At the ML-r2SCAN+U level, Cr12O19Sr in P63/mmc shows a rigidity modulus of 105 GPa.

According to ML-DFT (r2SCAN), Al2MnPt9 in P4/mmm has an estimated electronic band gap of 0.0 eV.

At the ML-r2SCAN with HSE06 band edges level, YB12 on 6H-SiC(000-1) (remark: this method failed a lab check) shows an electron Schottky barrier of 1.8 eV.

According to ML-DFT (r2SCAN), Ca2In on a Si(110) substrate, with Se segregated at the interface has an interfacial energy of -0.5 J m-2.

According to ML-r2SCAN+rVV10, C10H4Cl2N2S in P-1 has an estimated electronic band gap of 2.2 eV.

According to ML-DFT (r2SCAN), CoAl on Si(001) has an interfacial energy of 1.0 J m-2.

According to ML-r2SCAN with HSE06 band edges, PdGa on a 4H-SiC(0001) substrate (remark: this method failed a lab check) has an electron Schottky barrier of 1.6 eV.

According to ML-r2SCAN+rVV10, Mo2C(111) [Pbcn] on top of Ba5Nb4O15(0001) [P-3m1] (remark: this method failed a lab check) has an ideal work of separation (W_sep) of 1.8 J m-2.